# Learned estimates of DFT results for real and hypothetical materials

When amorphous HfZrO4 on Si3Ge is calculated with ML-r²SCAN with hybrid band edges (remark: a learned potential made the glass; this method failed a lab check), the barrier height for electrons going from Si3Ge to HfZrO4 is 1.54 eV.
We ran ML-r²SCAN with hybrid band edges on amorphous strontium oxide in contact with 4H-SiC (remark: a learned potential made the glass; this method failed a lab check) and found that its barrier height for electrons going from 4H-SiC to SrO is -0.78 eV.
When amorphous Ga0.6Al0.4O1.5 in contact with InGaAs2 is calculated with ML-r²SCAN with hybrid band edges (remark: a learned potential made the glass; this method failed a lab check), the barrier height for electrons going from InGaAs2 to Ga0.6Al0.4O1.5 is 1.38 eV.
When amorphous Ti0.7La0.3O1.85 on 4H-SiC is calculated with ML-r²SCAN with hybrid band edges (remark: a learned potential made the glass; this method failed a lab check), the barrier height for electrons going from 4H-SiC to Ti0.7La0.3O1.85 is -0.26 eV.
We ran ML-r²SCAN with hybrid band edges on amorphous holmium scandate in contact with 4H-SiC (remark: a learned potential made the glass; this method failed a lab check; 4f levels left out) and found that its barrier height for electrons going from 4H-SiC to HoScO3 is 0.25 eV.
When amorphous Ca2Ga2O5 in contact with gallium nitride is calculated with ML-r²SCAN with hybrid band edges (remark: a learned potential made the glass; this method failed a lab check), the barrier height for electrons going from GaN to Ca2Ga2O5 is 0.88 eV.
We ran ML-r²SCAN with hybrid band edges on amorphous hafnium titanate in contact with single-layer molybdenum ditelluride (remark: a learned potential made the glass; this method failed a lab check) and found that its barrier height for electrons going from MoTe2 to HfTiO4 is 0.57 eV.
We ran ML-r²SCAN with hybrid band edges on amorphous Hf0.7Ta0.3O2.15 in contact with gallium arsenide (remark: a learned potential made the glass; this method failed a lab check) and found that its barrier height for electrons going from GaAs to Hf0.7Ta0.3O2.15 is 1.72 eV.
We ran ML-r²SCAN with hybrid band edges on amorphous Ti0.6In0.4O1.8 on GaN (remark: a learned potential made the glass; this method failed a lab check) and found that its barrier height for electrons going from GaN to Ti0.6In0.4O1.8 is 0.39 eV.
We ran ML-r²SCAN with hybrid band edges on amorphous La0.7Nd0.3O1.5 in contact with indium antimonide (remark: a learned potential made the glass; this method failed a lab check; 4f levels left out) and found that its barrier height for electrons going from InSb to La0.7Nd0.3O1.5 is 3.09 eV.
When amorphous Lu0.8Hf0.2O1.6 in contact with single-layer molybdenum disulfide is calculated with ML-r²SCAN with hybrid band edges (remark: a learned potential made the glass; this method failed a lab check), the barrier height for electrons going from MoS2 to Lu0.8Hf0.2O1.6 is 3.18 eV.
When amorphous Al0.5Ca0.5O1.5C0.17 on Si is calculated with ML-r²SCAN with hybrid band edges (remark: a learned potential made the glass; this method failed a lab check), the barrier height for electrons going from Si to Al0.5Ca0.5O1.5C0.17 is 1.78 eV.
We ran ML-r²SCAN with hybrid band edges on amorphous Er0.7In0.3O1.5 on monolayer MoTe2 (remark: a learned potential made the glass; this method failed a lab check; 4f levels left out) and found that its barrier height for electrons going from MoTe2 to Er0.7In0.3O1.5 is 1.53 eV.
When amorphous Si0.6Al0.4O1.1N0.47 in contact with gallium nitride is calculated with ML-r²SCAN with hybrid band edges (remark: a learned potential made the glass; this method failed a lab check), the barrier height for electrons going from GaN to Si0.6Al0.4O1.1N0.47 is 3.10 eV.
We ran ML-r²SCAN with hybrid band edges on amorphous Al0.8Zr0.2O1.6 in contact with 4H-SiC (remark: a learned potential made the glass; this method failed a lab check) and found that its barrier height for electrons going from 4H-SiC to Al0.8Zr0.2O1.6 is 1.11 eV.
We ran ML-r²SCAN with hybrid band edges on amorphous Ta0.9Mg0.1O2.35 on Si (remark: a learned potential made the glass; this method failed a lab check) and found that its barrier height for electrons going from Si to Ta0.9Mg0.1O2.35 is 0.68 eV.
When amorphous In0.7La0.3O1.5 on 4H-SiC is calculated with ML-r²SCAN with hybrid band edges (remark: a learned potential made the glass; this method failed a lab check), the barrier height for electrons going from 4H-SiC to In0.7La0.3O1.5 is -1.79 eV.
When amorphous Sm0.8Al0.2O1.5 in contact with gallium nitride is calculated with ML-r²SCAN with hybrid band edges (remark: a learned potential made the glass; this method failed a lab check; 4f levels left out), the barrier height for electrons going from GaN to Sm0.8Al0.2O1.5 is 1.52 eV.
We ran ML-r²SCAN with hybrid band edges on amorphous Hf0.5Ge0.5O1.5N0.17 in contact with InGaAs2 (remark: a learned potential made the glass; this method failed a lab check) and found that its barrier height for electrons going from InGaAs2 to Hf0.5Ge0.5O1.5N0.17 is 2.26 eV.
We ran ML-r²SCAN with hybrid band edges on amorphous Hf0.7In0.3O1.85 on GaSb (remark: a learned potential made the glass; this method failed a lab check) and found that its barrier height for electrons going from GaSb to Hf0.7In0.3O1.85 is 1.16 eV.
When amorphous GaScO3 on InAs is calculated with ML-r²SCAN with hybrid band edges (remark: a learned potential made the glass; this method failed a lab check), the barrier height for electrons going from InAs to GaScO3 is 2.53 eV.
We ran ML-r²SCAN with hybrid band edges on amorphous Ti0.8Ga0.2O1.63N0.18 on 4H-SiC (remark: a learned potential made the glass; this method failed a lab check) and found that its barrier height for electrons going from 4H-SiC to Ti0.8Ga0.2O1.63N0.18 is -0.45 eV.
When amorphous Ga0.8La0.2O1.5 in contact with InGaAs2 is calculated with ML-r²SCAN with hybrid band edges (remark: a learned potential made the glass; this method failed a lab check), the barrier height for electrons going from InGaAs2 to Ga0.8La0.2O1.5 is 1.32 eV.
When amorphous Ce1O1.22P0.52 on GaN is calculated with ML-r²SCAN with hybrid band edges (remark: a learned potential made the glass; this method failed a lab check), the barrier height for electrons going from GaN to Ce1O1.22P0.52 is 0.82 eV.